Learned estimates of DFT results for materials that may not exist (not calculations):

When a monoclinic BiCl₂F₃(104̄) slab in P2₁/m (from the bulk band edges) is calculated with ML-hybrid DFT (HSE06), the ionization potential is 8.88 eV.
We ran ML-DFT (r2SCAN) on lanthanum in ruthenium at 600 K and found that its free energy of segregation to grain boundaries is -1.61 eV.
When Ge/Al0.375Ga0.625As on GaAs0.875Sb0.125(001) is calculated with ML-HSE06+SOC (remark: this method failed a lab check), the electron barrier from the first layer into the second is 0.29 eV.
We ran ML-r²SCAN+rVV10 on a-Zn₀.₅₂Zr₀.₄₈O₁.₄₈ (remark: a learned potential made the glass) and found that its formation energy is -2.78 eV/atom.